# Approximate values from a learned model for known or invented materials

ML-r2SCAN+rVV10 run on YAlO3 (100) (orthorhombic perovskite structure)/CuAu (101) interface (remark: this method failed a lab check) finished: interfacial cleavage energy = 1.09 J m-2
ML-r2SCAN+rVV10 run on NbMoC [Fdd2], (010) surface finished: E_vac − E_F = 4.03 eV
ML-HSEsol run on AlGa15Te8Se32 [I-4] finished: estimated bandgap = 2.07 eV
ML-r2SCAN run on BaZnClF3 [Cmc21], (010) surface finished: IP = 7.63 eV
ML-r2SCAN run on Rb3Pt2O4(110) [Cmcm] finished: E_surf = 0.33 J m-2
ML-r2SCAN+rVV10 run on Y2NiSiO6 [C2/c] finished: estimated bandgap = 2.70 eV
ML-r2SCAN+rVV10 run on cubic Laves phase NdMg2 (100) deposited on orthorhombic FeSi2 (201) (remark: this method failed a lab check) finished: work of separation (WoS) = 2.90 J m-2
ML-r2SCAN+rVV10 run on K5Sn3Ge5Se11 [P2_1/c] finished: hole mass = 1.59 m_0
ML-r2SCAN with hybrid band edges run on GaN–a-Er0.7Al0.3O0.91N0.39 interface (remark: a learned potential made the glass; this method failed a lab check; 4f levels left out) finished: conduction-band offset ΔE_c (insulator minus the semiconductor) = 1.18 eV
ML-r2SCAN+rVV10 run on a-TiZrBaOx (Ti:Zr:Ba = 88:8:4) (remark: a learned potential made the glass) finished: density (d) = 4.16 g/cm³
ML-r2SCAN run on Sr6Ru3PbSe9F5 [Cmcm] finished: formation energy = -2.14 eV/atom
ML-r2SCAN run on Ag2GaAlO4 [P-3m1], at 300 K finished: isotopically pure lattice thermal conductivity = 29.3 W/(m·K)
ML-r2SCAN run on AlTc/a-HfO2 gate stack (remark: a learned potential made the glass) finished: unrelaxed work of separation = 2.31 J m-2
ML-r2SCAN+rVV10 run on TaN-terminated TaN (11−21) (ε-TaN structure)/Mo (110) interface (remark: this method failed a lab check) finished: interfacial cleavage energy = 3.89 J m-2
ML-HSE06 run on Tl8Ga3AlAs12 [I-4] finished: formation energy = -0.11 eV/atom
ML-r2SCAN with HSE06 band edges run on SbAs [P2_13], missing Sb atom (remark: further charges may be stable) finished: (+/0) defect level above the top of the valence band = 0.13 eV